A fitted model's guesses for materials that may not exist (not calculations):

We ran ML-r2SCAN+rVV10 on ZnSe(111)A on top of HgCdTe2(112) [zincblende (110)], fit 2 (remark: this method failed a lab check) and found that its work of interfacial separation is 0.5 J m-2.

We ran ML-r2SCAN on orthorhombic Au3Ho2La6Re4Sn12 [Amm2, No. 38] and found that its bulk modulus B_0 is 87 GPa.

When glassy Sb46S36Te18 is calculated with ML-r2SCAN+rVV10 (remark: a learned potential made the glass), the density is 4.9 g/cc.

When 1L-ZrS3 on an IrTe2 electrode is calculated with ML-r2SCAN+rVV10 with HSE06 band edges (remark: this method failed a lab check), the n-type Schottky barrier height is 0.4 eV.

When TiSb2 deposited on diamond(111) is calculated with ML-r2SCAN, the interface energy is 3.2 J m-2.

When the point defect S_{Se} in olivine-type GeMg2Se4 is calculated with ML-HSE06 (remark: further charges may be stable), the (0/−) CTL above the VBM is 2.6 eV.

When monoclinic C9H7NO2 [P21, No. 4] is calculated with ML-r2SCAN+rVV10, the formation energy per atom is -0.2 eV per atom.

When glassy Si0.45La0.42Sr0.13O0.992N0.446 is calculated with ML-r2SCAN (remark: a learned potential made the glass), the estimated band gap E_g including band-tail states is 3.0 eV.

When the point defect W_{Bi} in orthorhombic Bi2O7Sr2 [Imma, No. 74] is calculated with ML-HSE06 (remark: further charges may be stable), the (+/0) CTL above the VBM is 1.7 eV.

We ran ML-r2SCAN on BePd on CdTe(001) and found that its interface energy is 0.8 J m-2.

When the (001) surface of InAsS4 [P2/m] (from the bulk band edges) is calculated with ML-HSE06, the valence band maximum below the vacuum level is 6.6 eV.

When bilayer Sr2N is calculated with ML-r2SCAN+rVV10 (remark: this method failed a lab check), the interlayer separation energy is 0.47 J m-2.

When P4/nmm SrHCl(101) on R-3m KYS2(10-11) is calculated with ML-r2SCAN+rVV10 with HSE06 band edges, the valence-band offset (SrHCl minus KYS2) is -0.8 eV.

We ran ML-r2SCAN on tetragonal CrV4Zr [P4/mmm, No. 123] and found that its plasma energy is 3.8 eV.

When Ga and Sn on each other's sites in Tl6ZnGa2SnP26 [C2/m] (charge: 0) is calculated with ML-r2SCAN, the formation energy of a close antisite pair is 0.4 eV.

When the Ge/ZnTe0.25Se0.75 heterojunction, pseudomorphic on Zn0.6875Cd0.3125Se(110) is calculated with ML-HSE06 with spin–orbit coupling (remark: this method failed a lab check), the conduction-band offset (ZnSe0.75Te0.25 minus Ge) is 0.4 eV.

We ran ML-r2SCAN on tetragonal Co4Mn3Si [I4/mmm, No. 139] and found that its electron-phonon resistivity at 300 K is 34 uOhm cm.

We ran ML-r2SCAN+rVV10 with HSE06 band edges on the point defect Mg_{Cd} in rhombohedral CdHgSSe [R3m, No. 160] (in the growth environment that most promotes this defect) (remark: further charges may be stable) and found that its defect formation enthalpy with the Fermi energy at midgap is 0.2 eV.

When tetragonal Al4CoNi2Ru2 (110) [I4/mmm, No. 139] is calculated with ML-r2SCAN, the E_surf is 2.3 J m-2.

We ran ML-PBEsol on orthorhombic C7Cr8Pt [I222, No. 23] and found that its estimated E_g is 0.0 eV.

We ran an ML model of a dielectric-dependent hybrid with spin–orbit coupling on the KTaO3/LaAlO3 heterojunction, pseudomorphic on LaAlO3(001) (remark: this method failed a lab check) and found that its conduction-band offset (LaAlO3 minus KTaO3) is 2.0 eV.

When triclinic As6LaO20P4 [P-1, No. 2] is calculated with ML-HSE06, the estimated E_g is 1.9 eV.

When Na3Mg12Si2P2N9 [C2/c] is calculated with ML-r2SCAN (remark: without LO-TO splitting), the highest optical phonon frequency at Γ is 852 cm⁻¹.

We ran ML-HSE06 on orthorhombic O27Sr2W9 [Cmc21, No. 36] and found that its estimated E_g is 0.0 eV.